These calculated values have been blurred a little, so none is exact.

The short answer is that the approximate HSE06 with spin–orbit coupling change in electron Schottky barrier height for Se for Si in plane 5 (site 4, with 4 Si as neighbours) at a contact of amorphous Ti0.50(Si,Ge)0.50 on Si0.5Ge0.5, wide sample 5 is about -0.78 eV.
For monoclinic YTaO₄(11-1)/wurtz-stannite Cu₂MgSiS₄(010), the approximate r2SCAN+rVV10 with HSE06 band edges conduction band offset of YTaO₄ with respect to Cu₂MgSiS₄ is -0.37 eV.
Result for the Sc-Ga pair (ScSi–GaSi) in 4H-SiC (P6₃mc), approximate HSE06 level, binding energy of the complex for neutral pair from neutral constituents (> 0 is attractive): about 0.58 eV.
For L21 Co₂FeAl(100) on stannite Ag₂ZnSnS₄(001) (remark: this method failed a lab check: work of separation), the interfacial work of separation at the approximate r2SCAN+rVV10 level of theory is 2.2 J/m^2.
Within the approximate HSE06 approximation, the metastable transition level ε(3+/2+) measured from the VBM for the Ca-C pair (CaGa–CN) in GaN takes the value about 0.47 eV.
In the case of V_{C}-mediated B_{C} diffusion in 4H-SiC (+1 charge state), the highest TS energy among impurity hops from approximate r²SCAN is about 4.68 eV.
